ML-PBEsol + SOC gives Pt2Ag3 (P63/mmc) a resistivity ρ at 300 K of 4.44 micro-ohm cm.

ML-PBEsol gives MgZn₂Co₂RhAu₆ (#166) a resistivity ρ at 300 K of 16.1 micro-ohm cm.

ML-r2SCAN predicts that Y2TlCu6Pd4 (I4/mcm) has a resistivity ρ at 300 K of 16.1 micro-ohm cm.

ML-r2SCAN predicts that BiTe (bismuth monotelluride) (#62) has a resistivity ρ at 300 K of 87 micro-ohm cm.

ML-PBEsol + SOC predicts that ScAl₂ intermetallic (#225) has a resistivity ρ at 300 K of 15.4 micro-ohm cm.

ML-r2SCAN gives Mg2Zn3InCu6 (Cmcm) a resistivity ρ at 300 K of 6.5 micro-ohm cm.

ML-PBEsol gives Sc₁₃Mn₃Ga₃SiBi₃C₃ (#63) a resistivity ρ at 300 K of 139 micro-ohm cm.

ML-r2SCAN predicts that Ta3SiN2 (P63/mmc) has a resistivity ρ at 300 K of 59 micro-ohm cm.

ML-r2SCAN predicts that YZr₃As₄ (yttrium zirconium arsenide) (#221) has a resistivity ρ at 300 K of 29.4 micro-ohm cm.

ML-r2SCAN gives Mg₃Sc₃V₂ intermetallic (#54) a resistivity ρ at 300 K of 87 micro-ohm cm.

ML-PBEsol + SOC gives Ta₃Mg intermetallic (#194) a resistivity ρ at 300 K of 60 micro-ohm cm.

ML-PBEsol + SOC predicts that Cr2ZrS4 (C2/m) has a resistivity ρ at 300 K of 103 micro-ohm cm.